Estimates, from a fitted model

Ge4Pd / ML-estimated linear expansion coefficient / 16.2 10⁻⁶/K
Cu6Ag5 / ML-estimated linear expansion coefficient / 18.9 10⁻⁶/K